formula	symmetry	method	predicted Eg [eV]
calcium magnesium scandium oxide (CaMgScO₅)	Pbam	ML-HSE06 hybrid DFT	1.35